Predictions of a model fitted to DFT for known or invented materials (not calculations)

Calculations on CaAgAu3 [No. 63] with ML-r²SCAN yield an interband contribution to ε2 at 0.5 eV of 64.

With ML-r²SCAN, we obtain for Ti3MnCo2 [No. 123] an interband contribution to ε2 at 0.5 eV of 32.0.

With ML-r2SCAN+U, we obtain for Mg2Fe2O7 [No. 227] an interband contribution to ε2 at 0.5 eV of 15.0.

With ML-r²SCAN, we obtain for Hf2Pd3In [No. 99] an interband contribution to ε2 at 0.5 eV of 28.9.

Calculations on Sr3PrZn6In14Rh [No. 123] with ML-r²SCAN yield an interband contribution to ε2 at 0.5 eV of 107.

Calculations on ScTiIn2 [P4/mmm] with ML-r²SCAN yield an interband contribution to ε2 at 0.5 eV of 33.1.

With ML-r²SCAN, we obtain for MgAl2Zn [No. 225] an interband contribution to ε2 at 0.5 eV of 82.

With ML-r²SCAN, we obtain for BaGa2Sn3 [No. 191] an interband contribution to ε2 at 0.5 eV of 112.

With ML-r²SCAN, we obtain for Sr5Hf10Fe5As8N12 [No. 63] an interband contribution to ε2 at 0.5 eV of 7.6.

With ML-r²SCAN, we obtain for GaAg14Al [No. 123] an interband contribution to ε2 at 0.5 eV of 93.

With ML-r²SCAN, we obtain for Sr2Ir3Sb4 [No. 69] an interband contribution to ε2 at 0.5 eV of 16.1.

With ML-r²SCAN, we obtain for Mn5Rh6Ga [Immm] an interband contribution to ε2 at 0.5 eV of 57.

Calculations on Hf2ZrTiN4 [No. 10] with ML-r²SCAN yield an interband contribution to ε2 at 0.5 eV of 59.

Calculations on La4Ni3Si [No. 25] with ML-r²SCAN yield an interband contribution to ε2 at 0.5 eV of 63.

With ML-r²SCAN, we obtain for Y10Zn10Ag3Pd2 [No. 139] an interband contribution to ε2 at 0.5 eV of 80.

Calculations on AgTaRu2 [No. 123] with ML-r²SCAN yield an interband contribution to ε2 at 0.5 eV of 42.3.